Surrogate-model predictions for possibly hypothetical materials (not first-principles results):

When a Hf3Rh5/InGaP2(001) Schottky contact is calculated with ML-r2SCAN with HSE06 band edges (remark: this method failed a lab check), the Ec − EF at the interface is 0.76 eV.

When a Pt2Sn3/CdS(0001) Schottky contact is calculated with ML-r2SCAN with HSE06 band edges (remark: this method failed a lab check), the Ec − EF at the interface is 0.29 eV.

We ran ML-r2SCAN with HSE06 band edges on an Y2C/GaN(000-1) Schottky contact (remark: this method failed a lab check) and found that its Ec − EF at the interface is 0.37 eV.

We ran ML-r2SCAN with HSE06 band edges on a NbSn2/AlN(000-1) Schottky contact (remark: this method failed a lab check) and found that its Ec − EF at the interface is 2.80 eV.

We ran ML-r2SCAN with HSE06 band edges on a Ta2B/InGaP2(001) Schottky contact (remark: this method failed a lab check) and found that its Ec − EF at the interface is 0.75 eV.

When Ru2B3 on Si(111) is calculated with ML-r2SCAN with HSE06 band edges (remark: this method failed a lab check), the Ec − EF at the interface is 0.56 eV.

When a PtPb4/AlGaN2(0001) Schottky contact is calculated with ML-r2SCAN with HSE06 band edges (remark: this method failed a lab check), the Ec − EF at the interface is 1.54 eV.

When a LaIr2/GaAs(110) Schottky contact is calculated with ML-r2SCAN with HSE06 band edges (remark: this method failed a lab check), the Ec − EF at the interface is 0.56 eV.

When a PtBi/AlAs(001) Schottky contact is calculated with ML-r2SCAN with HSE06 band edges (remark: this method failed a lab check), the Ec − EF at the interface is 0.99 eV.

We ran ML-r2SCAN with HSE06 band edges on a PdSn/AlGaSb2(110) Schottky contact (remark: this method failed a lab check) and found that its Ec − EF at the interface is 0.47 eV.

We ran ML-r2SCAN with HSE06 band edges on a Lu/O-terminated diamond(111) Schottky contact (remark: this method failed a lab check) and found that its Ec − EF at the interface is 4.10 eV.

When a NiAl/AlN(000-1) Schottky contact is calculated with ML-r2SCAN with HSE06 band edges (remark: this method failed a lab check), the Ec − EF at the interface is 2.10 eV.

We ran ML-r2SCAN with HSE06 band edges on a Zr5Pb3/InP(110) Schottky contact (remark: this method failed a lab check) and found that its Ec − EF at the interface is 0.26 eV.

When IrO2 on Si(111) is calculated with ML-r2SCAN with HSE06 band edges (remark: this method failed a lab check), the Ec − EF at the interface is 0.47 eV.

When a TaPd2/6H-SiC(000-1) Schottky contact is calculated with ML-r2SCAN with HSE06 band edges (remark: this method failed a lab check), the Ec − EF at the interface is 1.06 eV.

We ran ML-r2SCAN with HSE06 band edges on a LaSn3/GaN(000-1) Schottky contact (remark: this method failed a lab check) and found that its Ec − EF at the interface is 1.21 eV.